{"formula": "Sc4LaMn3N12", "sg": "R-3m", "xc": "ML-r2SCAN+U", "formation energy per atom [eV per atom]": -1.1}
{"formula": "ZrTi2O6", "sg": "I-4", "xc": "ML-TASK", "predicted bandgap [eV]": 3.6}
{"formula": "V3Bi gate electrode on Al2O3", "xc": "ML-r2SCAN", "remark": "a learned potential made the glass", "unrelaxed W_sep [J m⁻²]": 0.4}
{"formula": "BaY4Si5O17", "sg": "P21/m", "case": "Mg(Y) defect, Δμ at the growth limit of lowest defect ΔHf", "xc": "ML-r2SCAN with HSE06 band edges", "remark": "further charges may be stable", "formation energy with the Fermi level at midgap [eV]": 0.1}
{"formula": "HgxMg1−xS (x = 0.1875)/MgS1−xSex (x = 0.1875), strained to GaAs (110)", "xc": "ML-HSE06 + spin-orbit coupling", "remark": "this method failed a lab check", "valence band offset (Hg0.1875Mg0.8125S relative to MgS0.8125Se0.1875) [eV]": 0.2}
{"formula": "Ba2HgO2Cl2", "sg": "C2/m", "case": "neutral Ba vacancy, Ba-rich", "xc": "ML-r2SCAN", "E_f [eV]": 9.8}
{"formula": "monolayer MoSSe (S side down) contacted by Td-MoTe2", "xc": "ML-r2SCAN+rVV10 with HSE06 band edges", "remark": "this method failed a lab check", "φBn [eV]": 0.4}
{"formula": "amorphous Ta0.53Hf0.47Ox", "xc": "ML-r2SCAN+rVV10", "remark": "a learned potential made the glass", "density (d) [g cm⁻³]": 8.5}
{"formula": "Be2RuO4", "sg": "Fd-3m", "case": "Be migration by the vacancy mechanism, charge: 2, path: the easiest", "xc": "ML-HSE06 on a learned potential's paths", "migration barrier [eV]": 1.1}
{"formula": "PbO (lead(II) oxide)", "sg": "Cmcm", "case": "V(Pb) defect, Δμ at the growth limit of lowest defect ΔHf", "xc": "ML-r2SCAN+rVV10 with HSE06 band edges", "remark": "further charges may be stable", "formation energy with the Fermi level at midgap [eV]": 1.5}
{"formula": "orthorhombic Bi2SiO5(110) with an orthorhombic BaI2(001) overlayer, coincidence cell 2", "xc": "ML-r2SCAN+rVV10", "remark": "this method failed a lab check", "work of separation (WoS) [J m⁻²]": 0.7}
{"formula": "Li2ThN2", "sg": "P-3m1", "case": "neutral V(N) defect, nitrogen-rich environment", "xc": "ML-r2SCAN", "E_f [eV]": 4.6}
{"formula": "Ba0.5Sr0.5Zr0.25Hf0.75O3/SrHfO3 on Sr0.5Pb0.5Hf0.75Sn0.25O3(001)", "xc": "an ML model of a dielectric-dependent hybrid + spin-orbit coupling", "remark": "this method failed a lab check", "valence band offset (Ba0.5Sr0.5Zr0.25Hf0.75O3 relative to SrHfO3) [eV]": 0.0}
{"formula": "AgSr2Se3", "sg": "Cc", "xc": "ML-r2SCAN", "plasma frequency [eV]": 1.5}
{"formula": "TiCu on top of ZnO(0001)", "xc": "ML-r2SCAN with HSE06 band edges", "remark": "this method failed a lab check", "φBn [eV]": -0.7}
{"formula": "Tm4Ti3O12", "sg": "R-3", "xc": "ML-PBEsol", "remark": "without LO-TO splitting", "highest phonon wavenumber at q = 0 (without LO–TO splitting) [cm-1]": 758}
{"formula": "amorphous As0.34S0.26Sb0.21Se0.19", "xc": "ML-r2SCAN", "remark": "a learned potential made the glass", "low-frequency dielectric constant": 17}
{"formula": "Ba2TiSe3F2", "sg": "Pnma", "xc": "ML-r2SCAN", "predicted bandgap [eV]": 1.5}
{"formula": "CaScF5", "sg": "C2/c", "case": "Mn(Sc) defect, Δμ at the growth limit of lowest defect ΔHf", "xc": "ML-r2SCAN with HSE06 band edges", "remark": "further charges may be stable", "formation energy with the Fermi level at midgap [eV]": -0.1}
{"formula": "Y2Zn2Se5", "sg": "Cm", "xc": "ML-r2SCAN", "bulk modulus K [GPa]": 49}
{"formula": "ZnIn3As3S", "sg": "Pmn21", "xc": "ML-HSEsol", "remark": "without LO-TO splitting", "highest phonon wavenumber at q = 0 (without LO–TO splitting) [cm-1]": 300}
{"formula": "amorphous Te0.49Se0.43Sb0.08", "xc": "ML-r2SCAN+rVV10", "remark": "a learned potential made the glass", "energy of formation ΔEf [eV per atom]": 0.1}
{"formula": "Cmcm BaPd(010) on F-43m InP(110)", "xc": "ML-r2SCAN+rVV10 with HSE06 band edges", "remark": "this method failed a lab check", "φBn [eV]": 0.4}
{"formula": "LaRuIrP2", "sg": "Pmma", "xc": "ML-r2SCAN", "bulk modulus K [GPa]": 161}
{"formula": "Na3SF", "sg": "Pnma", "xc": "ML-HSE06", "predicted bandgap [eV]": 3.7}
{"formula": "FrLiZnSe2", "sg": "I-4m2", "case": "Fr vacancy diffusion, ion charge: 3, path: the easiest", "xc": "ML-HSE06 on a learned potential's paths", "migration barrier [eV]": 0.7}
{"formula": "Rh3Zr on amorphous SiO2", "xc": "ML-r2SCAN", "remark": "a learned potential made the glass; this method failed a lab check", "effective work function (EWF) [eV]": 4.3}
{"formula": "PrPt2B2C", "sg": "I4/mmm", "xc": "ML-r2SCAN", "G-modulus [GPa]": 87}
{"formula": "amorphous Zr0.68Ga0.25Al0.07Ox", "xc": "ML-r2SCAN with HSE06's shift", "remark": "a learned potential made the glass; this method failed a lab check", "predicted optical gap E_opt from Tauc extrapolation [eV]": 5.2}
{"formula": "(112)-oriented Cu13Ni11N12 surface", "sg": "Cm", "xc": "ML-r2SCAN", "γ_surf [J m⁻²]": 1.1}
{"formula": "AlGaNi6O7", "sg": "Amm2", "case": "neutral V(O) defect, oxygen-rich environment", "xc": "ML-r2SCAN", "E_f [eV]": 3.7}
{"formula": "RbLuCdTe3", "sg": "P-1", "xc": "ML-r2SCAN", "hole effective mass [m_e]": 0.6}